Predictions of a model fitted to DFT for real and hypothetical materials.

Calculations on an O-for-As substitution in Ba3La2UAs6 (C2/m) (at the chemical potential limit most favorable to the defect) with ML-r2SCAN+rVV10 with HSE06 band edges (remark: further charges may be stable) yield a defect formation enthalpy with the Fermi energy at midgap of 0.74 eV.

Calculations on a missing Bi atom in BiPS4 (bismuth thiophosphate) (Ibca) (at the chemical potential limit most favorable to the defect) with ML-r2SCAN+rVV10 with HSE06 band edges (remark: further charges may be stable) yield a defect formation enthalpy with the Fermi energy at midgap of 1.16 eV.